Predictions of a model fitted to DFT (not calculations)

compound  space group  case  method  E_f (unrelaxed) [eV]
RhNi2  No. 139  neutral vacant Ni site, Ni-rich conditions  ML-DFT (r2SCAN)  1.67
Zr2Ni12S7  P-6  neutral Ni vacancy, Ni-rich  ML-DFT (r2SCAN)  0.470
GeCu2Si2  No. 139  neutral vacant Ge site, Ge-rich conditions  ML-DFT (r2SCAN)  1.27
YCuO3  Pnma  neutral Cu vacancy, Cu-rich  ML-DFT (r2SCAN)  5.2
Ce3Y3Nb2V2Si6  No. 63  neutral vacant Y site, Y-rich conditions  ML-DFT (r2SCAN)  3.73
Fe3Al2Si3  No. 2  neutral vacant Fe site, Fe-rich conditions  ML-DFT (r2SCAN)  2.35
PrCu4Ge8  No. 139  neutral vacant Pr site, Pr-rich conditions  ML-DFT (r2SCAN)  3.19
Ba3(AsO4)2  P21/c  neutral As vacancy, As-rich  ML-r2SCAN+U  13.6
SrTi6Al2O16  No. 46  neutral vacant Ti site, Ti-rich conditions  ML-DFT (r2SCAN)  17.2
Ta2Ge2O9  No. 9  neutral vacant O site, O-rich conditions  ML-DFT (r2SCAN)  4.45
Ge4TeS3  No. 2  neutral vacant Te site, Te-rich conditions  ML-r2SCAN+rVV10  2.40
Ca5Tl4ZnP2O17  No. 2  neutral vacant P site, P-rich conditions  ML-DFT (r2SCAN)  16.7
Hg2HfO4  No. 138  neutral vacant Hf site, Hf-rich conditions  ML-DFT (r2SCAN)  18.2
Sr3Rh4Sc13  No. 223  neutral vacant Sr site, Sr-rich conditions  ML-DFT (r2SCAN)  1.95
Ga3InN4  Cm  neutral N vacancy, N-rich  ML-DFT (r2SCAN)  2.20
AgAu9Sn2  No. 123  neutral vacant Sn site, Sn-rich conditions  ML-DFT (r2SCAN)  0.58
Ba2AgZn2P3  P63/mmc  neutral Ag vacancy, Ag-rich  ML-DFT (r2SCAN)  0.67
Zr9Al3Zn8W  I-43m  neutral W vacancy, W-rich  ML-DFT (r2SCAN)  1.84
In2AsP  No. 122  neutral vacant As site, As-rich conditions  ML-r2SCAN+rVV10  3.16
AgAuIn  No. 107  neutral vacant In site, In-rich conditions  ML-DFT (r2SCAN)  1.06
AlPdPtSi2  I-4m2  neutral Al vacancy, Al-rich  ML-DFT (r2SCAN)  1.72
HfZnAl  No. 194  neutral vacant Hf site, Hf-rich conditions  ML-DFT (r2SCAN)  3.06
SrPd5Ga2  No. 71  neutral vacant Pd site, Pd-rich conditions  ML-DFT (r2SCAN)  1.67
BaMgGa4O8  Imm2  neutral O vacancy, O-rich  ML-DFT (r2SCAN)  4.97